Estimates for ideal, clean interfaces

## hexagonal Ti2AlC(0001)/tetragonal CuAu(110)
estimated r2SCAN+rVV10 results
interfacial work of separation: 4.4 J/m^2

## YB6(111) with an Ir(001) overlayer
estimated r2SCAN+rVV10 results
remark: this method has passed no lab check, and failed one on pairs that react
interfacial work of separation: 3.86 J/m^2

## zinc-blende ZnTe(100)/half-Heusler ZrCoBi(110)
estimated r2SCAN+rVV10 results
interfacial work of separation: 1.02 J/m^2

## tetragonal TiAl(101)/monoclinic PbTi3O7(001)
estimated r2SCAN+rVV10 results
remark: this method failed a lab check: work of separation
interfacial work of separation: 2.12 J/m^2